Machine-learning estimates, not calculations

surrogate r2SCAN+rVV10 predicts that the HgCdTe2(112) (P-4m2) [zincblende (110)]/ruthenium monosilicide (110) (P213) interface has a work of separation per unit area of 1.5 J/m². surrogate r2SCAN+rVV10 predicts that the SrNb4O6(001) (P4/mmm)/PtSn(10-10) (P63/mmc) interface has a work of separation per unit area of 1.4 J/m². surrogate r2SCAN+rVV10 predicts that the V3B2(201) (P4/mbm)/gold(110) (Fm-3m) interface has a work of separation per unit area of 3.3 J/m². surrogate r2SCAN+rVV10 predicts that the LiC(011) (Immm)/zinc thioaluminate (100) (Fd-3m) interface has a work of separation per unit area of 0.4 J/m². surrogate r2SCAN+rVV10 gives the Hf5Te4(110) (I4/m)/BiTi8O7(010) (Cmmm) interface a work of separation per unit area of 1 J/m². surrogate r2SCAN+rVV10 gives tantalum nitride (110) (rock salt structure) with a rhenium(0001) overlayer (remark: this method has passed no lab check, and failed one on pairs that react) an interface separation energy of 4.8 J/m². surrogate r2SCAN+rVV10 gives Pb(001) on Ta-ended Ta2AlC(0001) (211 MAX structure) (remark: this method has passed no lab check, and failed one on pairs that react) an interface separation energy of 2.6 J/m². surrogate r2SCAN+rVV10 gives the PtSb(10-10) (P63/mmc)/Ti2InN(0001) (P63/mmc) interface a work of separation per unit area of 3.5 J/m².